Estimates, from a fitted model

Table. ML-estimated volume modulus [gigapascals].
KTmSe2: 41.2
TiZrTlB: 114
Cu-Zn compound CuZn<sub>3</sub>: 98
Zr-Al-Co-W compound Zr<sub>0.528</sub>Al<sub>0.8</sub>Co<sub>6.32</sub>W<sub>0.352</sub>: 192
Fe-Re-Ru-Rh compound FeReRuRh: 285
HgNi<sub>2</sub>S<sub>4</sub> (mercury nickel sulfide): 83
Rb<sub>3</sub>K<sub>4</sub>Cu<sub>3</sub>Mo<sub>2</sub>Cl<sub>21</sub>: 16.0
Gd-Mg compound GdMg<sub>12</sub>: 38.7